formula, symmetry, system, theory, result
orthorhombic Ge3WZr2, Pnma, -, ML-r2SCAN, intrinsic resistivity at 300 K 63 uOhm cm
orthorhombic HfO5Y2, Cmcm, (110)-oriented surface, ML-r2SCAN, ionisation energy 5.88 eV
Li2GeF6, P321, -, ML-r2SCAN, effective mass (holes) 23.8 m₀
Sc2Pd2B3, Cmcm, -, ML-r2SCAN, estimated E_gap 0.00 eV